{"compound": "RbCaTaO4(001)", "space_group": "Pnma, No. 62", "system": "from the bulk band edges", "method": "ML-DFT-HSE06", "ionization energy [eV]": 6.30}
{"compound": "amorphous As94Sc6 oxide", "method": "an ML model of a learned potential", "density [g/cm³]": 3.52}
{"compound": "Y2Mn3Cu3(001)", "space_group": "P2/m, No. 10", "method": "ML-DFT-r2SCAN", "work function [eV]": 3.42}
{"compound": "Gd2Pb2O7 pyrochlore", "method": "ML-HSE06, on the structure from r2SCAN", "electronic permittivity": 4.75}